Surrogate-model predictions

alpha-quartz SiO2, copper atom occupying a silicon site beside boron substituting for silicon
functional: ML-estimated HSE06
neutral binding energy: 1.36 eV

monoclinic ZrO2 (P21/c), Nb on Zr's site next to interstitial Fe
functional: ML-predicted HSE06
energy gain upon Nb_Zr(+1) + Fe_i(0) → Nb_Zr–Fe_i(+1): 0.28 eV